crystalline HfWN2 on top of amorphous Al2O3, with 7 O/nm² at the interface | ML-r²SCAN (remark: a learned potential made the glass) | rigid work of separation: 3.92 J/m^2
Sb3Fe on amorphous HfO2 | ML-r²SCAN (remark: a learned potential made the glass) | rigid work of separation: 0.30 J/m^2
crystalline NbScN2 on top of amorphous ZrO2 | ML-r²SCAN (remark: a learned potential made the glass) | rigid work of separation: 2.20 J/m^2
crystalline NbW on amorphous ZrO2 | ML-r²SCAN (remark: a learned potential made the glass) | rigid work of separation: 3.30 J/m^2
Pb3Mo on amorphous HfO2 | ML-r²SCAN (remark: a learned potential made the glass) | rigid work of separation: 0.31 J/m^2
crystalline Hf3Os on top of amorphous HfO2 | ML-r²SCAN (remark: a learned potential made the glass) | rigid work of separation: 4.06 J/m^2
Sn3Pt on top of amorphous HfSiO4 | ML-r²SCAN (remark: a learned potential made the glass) | rigid work of separation: 0.24 J/m^2
crystalline CuIr on top of amorphous Al2O3, with 2 O/nm² at the interface | ML-r²SCAN (remark: a learned potential made the glass) | rigid work of separation: 1.51 J/m^2
largely disordered PtCd on top of amorphous HfO2 | ML-r²SCAN (remark: a learned potential made the glass) | rigid work of separation: 1.38 J/m^2
Sn3Ru on top of amorphous Al2O3 | ML-r²SCAN (remark: a learned potential made the glass) | rigid work of separation: 0.33 J/m^2
AgY on top of amorphous HfSiO4 | ML-r²SCAN (remark: a learned potential made the glass) | rigid work of separation: 2.41 J/m^2
Nb3Pt on top of amorphous Al2O3, with 7 O/nm² at the interface | ML-r²SCAN (remark: a learned potential made the glass) | rigid work of separation: 2.29 J/m^2
crystalline PbW on amorphous ZrO2 | ML-r²SCAN (remark: a learned potential made the glass) | rigid work of separation: 0.81 J/m^2
crystalline Nb3WC4 on top of amorphous HfSiO4, with 2 O/nm² at the interface | ML-r²SCAN (remark: a learned potential made the glass) | rigid work of separation: 1.90 J/m^2
crystalline Cd on top of amorphous HfSiO4 | ML-r²SCAN (remark: a learned potential made the glass) | rigid work of separation: 0.22 J/m^2
NbSr on top of amorphous Al2O3 | ML-r²SCAN (remark: a learned potential made the glass) | rigid work of separation: 2.35 J/m^2
crystalline Re3Ti on top of amorphous HfO2, with 4.5 O/nm² at the interface | ML-r²SCAN (remark: a learned potential made the glass) | rigid work of separation: 3.16 J/m^2
Ru3Bi on top of amorphous ZrO2 | ML-r²SCAN (remark: a learned potential made the glass) | rigid work of separation: 0.21 J/m^2
crystalline AlW on amorphous HfO2 | ML-r²SCAN (remark: a learned potential made the glass) | rigid work of separation: 2.71 J/m^2
Sb3Zr on top of amorphous HfSiO4 | ML-r²SCAN (remark: a learned potential made the glass) | rigid work of separation: 0.38 J/m^2
Hf3Bi on top of amorphous ZrO2 | ML-r²SCAN (remark: a learned potential made the glass) | rigid work of separation: 2.59 J/m^2
Mo3W on top of amorphous Al2O3 | ML-r²SCAN (remark: a learned potential made the glass) | rigid work of separation: 2.32 J/m^2
crystalline Nb3Pt on top of amorphous HfSiO4 | ML-r²SCAN (remark: a learned potential made the glass) | rigid work of separation: 2.31 J/m^2
crystalline RuTi on top of amorphous ZrO2 | ML-r²SCAN (remark: a learned potential made the glass) | rigid work of separation: 3.98 J/m^2